Estimates, from a fitted model

# ML-estimated band gap [eV]; ML-estimated microhardness [GPa]; ML-estimated thermal conductivity [W/(m K)]; ML-estimated atomic volume Ω [Å³/atom]; ML-estimated Debye temperature θ_D [K]
Ge0.2Te0.07Pb0.93Se0.8: 0.50, 0.91, 0.467, 28.6, 159
HTbSe2: 2.22, 2.19, 2.18, 22.6, 200
LaN4ClO8: 3.59, 1.22, 1.60, 14.66, 249
Mg0.01Li0.99GaO2: 5.63, 5.7, 14.4, 10.81, 546
Na2K2ZnGe4Se11: 2.34, 1.84, 0.68, 27.7, 177
Tm4GaSbS9: 2.10, 3.66, 0.84, 21.5, 269
SrHf0.31Zr0.69O3: 5.35, 9.3, 3.59, 13.78, 514
Cs2AgBi0.4Sb0.6Br6: 2.14, 0.75, 0.336, 36.0, 138
In1.75Ga0.25HgSe4: 1.46, 1.58, 1.07, 27.7, 176
HfAgRhS4 [Imma, no. 74]: 1.24, 3.48, 1.52, 19.79, 237
CsSb7: 0.54, 1.24, 3.24, 37.0, 137
HgS0.9Fe0.1: 1.48, 0.80, 0.59, 23.7, 138
NaBa4B2.5In0.5N6: 2.78, 4.42, 1.50, 17.93, 280
Sm1.7Eu0.3O3: 3.78, 8.9, 3.09, 15.42, 377
CdSiSb2: 0.99, 4.16, 4.68, 29.2, 223
CuIn0.79Ga0.21S2: 1.60, 2.94, 3.46, 20.7, 285
Bi2Zn3O6: 2.52, 3.77, 1.82, 14.49, 282
PdSnS: 0.64, 3.92, 3.06, 19.37, 281
CuAl0.3Ga0.7Te2: 1.46, 2.62, 3.85, 27.0, 227
BaCu1.95Co0.05O2: 2.64, 3.20, 1.45, 16.43, 247
Be0.64Zn0.36O: 6.07, 9.9, 18.5, 8.48, 755
Cu2SiO4: 2.60, 7.4, 5.4, 10.56, 479
ZnGaAsO: 1.59, 6.1, 5.5, 17.33, 341
YVZn2O6: 2.94, 7.2, 2.58, 12.16, 439